A fitted model's guesses for real and hypothetical materials (not first-principles results)

We ran ML-r2SCAN + spin-orbit coupling on P9H6O4Zn [No. 14] and found that its spin splitting of the valence band is 0.00 meV.
When K3LaF6 [P21/c] is calculated with ML-r2SCAN + spin-orbit coupling, the spin splitting of the valence band is 0.00 meV.
When C18H14Se [No. 15] is calculated with ML-r2SCAN + spin-orbit coupling, the spin splitting of the valence band is 0.00 meV.
We ran ML-r2SCAN + spin-orbit coupling on C16H16S2 [No. 14] and found that its spin splitting of the valence band is 0.00 meV.
When BaMnGa4O8 [Imm2] is calculated with ML-r2SCAN + spin-orbit coupling, the spin splitting of the valence band is 0.41 meV.
When (CH6N3)(BF4) [R3m] is calculated with ML-r2SCAN + spin-orbit coupling, the spin splitting of the valence band is 0.02 meV.
When Pb3K2Br8 [No. 12] is calculated with ML-r2SCAN + spin-orbit coupling, the spin splitting of the valence band is 0.00 meV.
When Be2N3H3B2F4 [No. 146] is calculated with ML-r2SCAN + spin-orbit coupling, the spin splitting of the valence band is 0.02 meV.
When H22C5N9 [C2] is calculated with ML-r2SCAN + spin-orbit coupling, the spin splitting of the valence band is 0.01 meV.
We ran ML-r2SCAN + spin-orbit coupling on PbNa6Br8 [No. 225] and found that its spin splitting of the valence band is 0.00 meV.
When PtTi15O32 [P21212] is calculated with ML-r2SCAN + spin-orbit coupling, the spin splitting of the valence band is 0.03 meV.
When C18H15BiNO3 [P-1] is calculated with ML-r2SCAN + spin-orbit coupling, the spin splitting of the valence band is 0.00 meV.
We ran ML-r2SCAN + spin-orbit coupling on KNaSO4 [I-4] and found that its spin splitting of the valence band is 0.01 meV.
When C10H9Br2F3O5 [P-1] is calculated with ML-r2SCAN + spin-orbit coupling, the spin splitting of the valence band is 0.00 meV.
We ran ML-r2SCAN + spin-orbit coupling on Be2CsIO6 [No. 1] and found that its spin splitting of the valence band is 4.93 meV.
We ran ML-r2SCAN + spin-orbit coupling on Sc3CeCs3Se8 [No. 166] and found that its spin splitting of the valence band is 0.00 meV.
We ran ML-r2SCAN + spin-orbit coupling on Ge14H12Cl2Po2 [C2/c] and found that its spin splitting of the valence band is 0.00 meV.
When YSb3O9 [P21/m] is calculated with ML-r2SCAN + spin-orbit coupling, the spin splitting of the valence band is 0.00 meV.
We ran ML-r2SCAN + spin-orbit coupling on Na2Sn2Se3 [Cc] and found that its spin splitting of the valence band is 15.04 meV.
We ran ML-r2SCAN + spin-orbit coupling on Y2CdF8 [No. 42] and found that its spin splitting of the valence band is 0.73 meV.
When Rb2CuBr5 [I4mm] is calculated with ML-r2SCAN + spin-orbit coupling, the spin splitting of the valence band is 21.99 meV.
When Rb2TlBr5 [I4mm] is calculated with ML-r2SCAN + spin-orbit coupling, the spin splitting of the valence band is 10.50 meV.
When MgLi2Na10Cl14 [No. 1] is calculated with ML-r2SCAN + spin-orbit coupling, the spin splitting of the valence band is 0.01 meV.
We ran ML-r2SCAN + spin-orbit coupling on Zr2Cu3K3S8 [No. 5] and found that its spin splitting of the valence band is 0.63 meV.